None of the values below was calculated or measured; each is a machine-learned estimate of what the named method would yield. Some random noise has been added.

Question: For a layer of Bi(0001) on a substrate of Mo-ended rhombohedral MoB2-type MoB2(0001) with 1.3e15 atoms/cm² of S sandwiched between them (remark: this method has passed no lab check, and failed one on pairs that react), what is the separation energy per unit area (after relaxation, impurity kept on the side that minimizes the energy) in ML-r2SCAN+rVV10? Answer: 0.38 J/m2.
Our ML-r2SCAN estimate of the relaxed work of separation (cost per unit area of detaching the film, with the impurity on the more favourable face) for the Re(0001)/Pb-ended tetragonal perovskite-type PbTiO3(100) interface after the addition of F at a dose of 2.3e14 cm^-2 (remark: not checked against measurements) is about 0.55 J/m2.
Applied to Ru(0001)/SrO(001) (rock salt structure) with 9.7 atoms/nm² of Cr between film and substrate (remark: this method failed a lab check: a work of adhesion's change between two substrates), ML-r2SCAN+rVV10 gives the work of separation after relaxation as 2.3 J/m².
The work of separation (relaxed separated slabs minus the joined interface, per unit area, with the impurity on its preferred side) for an overlayer of Pb(111) on Hf-ended aluminium diboride-type HfB2(0001) with Ti at 3/4 monolayer coverage at the buried interface (remark: not checked against measurements), according to ML-r2SCAN, is 2.73 J/m2.
Entry for an interface holding 8.3 atoms of B per square nanometre between RuAl(110) and VC(110) (rock salt structure) (remark: this method has passed no lab check, and failed one on pairs that react): ML-r2SCAN+rVV10 work of separation after relaxation = 3.8 J/m2.
For Au(111) deposited over an amount of Cl equivalent to 0.62 ML on C49-type TiSi2(001) (remark: this method has passed no lab check, and failed one on pairs that react), the relaxed separation work (lower of the values for leaving the impurity on the film or on the substrate) at the ML-r2SCAN+rVV10 level of theory is 0.35 J/m2.
In this work, the work of adhesion (energy per area to part the interface into relaxed surfaces, leaving the impurity where the energy is lower) for an interface holding H at a dose of 9.4e14 cm^-2 between CoAl(110) and Hf-ended aluminium diboride-type HfB2(0001) (remark: this method has passed no lab check, and failed one on pairs that react) at the ML-r2SCAN+rVV10 level is 2.7 J/m2.
Within ML-r2SCAN, the interfacial work of separation for rutile-type MgF2(101) coated with Be(0001), with S at an areal density of 4.9 nm^-2 at the boundary (remark: not checked against measurements) comes to 0.13 J/m².
Evaluating the work of separation after relaxation for the Pb(001)-on-molybdenum disilicide-type WSi2(110) interface carrying an amount of F equivalent to 1.08 ML (remark: this method has passed no lab check, and failed one on pairs that react) with ML-r2SCAN+rVV10 gives 0.95 J/m2.
For YB-ended YB2(11-21) (aluminium diboride structure) coated with Nb(110), with 6.3 atoms/nm² of C at the boundary (remark: not checked against measurements), the relaxed film-substrate work of separation at the ML-r2SCAN level of theory is about 3.29 J/m2.
For the Ag(001)/V-ended SrVO3(001) (cubic perovskite structure) junction incorporating O impurities at 8.2e14 cm⁻² (remark: this method has passed no lab check, and failed one on pairs that react), the ML-r2SCAN+rVV10 impurity-modified work of separation is 1.6 J/m².
With the ML-r2SCAN+rVV10 functional, the interfacial work of separation for an overlayer of Ag(111) on NiSi2(111) (fluorite structure) with 14.0 atoms/nm² of F at the buried interface (remark: this method has passed no lab check, and failed one on pairs that react) works out to 0.63 J/m².
Our ML-r2SCAN+rVV10 estimate of the work of separation after relaxation for a film of Ag(111) on SiO2(101) (α-cristobalite structure) with Cl at a dose of 2.4e14 cm^-2 at the interface (remark: this method failed a lab check: a work of adhesion's change between two substrates) is 0.38 J/m².
The ML-r2SCAN prediction for the relaxed film-substrate work of separation of the Mo(110)/rock salt-type ZrN(110) stack with F at a coverage of 2/3 ML between the layers (remark: not checked against measurements) is 0.2 J/m².
We report the ML-r2SCAN relaxed work of separation (impurity left on the energetically preferred surface) for NbC(001) (rock salt structure) coated with Sn(100), with 3.6e14 atoms/cm² of B at the boundary (remark: not checked against measurements) as 1.1 J/m².
The ML-r2SCAN relaxed work of separation for an overlayer of CuAu(101) on cuprite-type Cu2O(111) with F at 7.5 atoms per nm² at the buried interface (remark: not checked against measurements) is 0.67 J/m2.
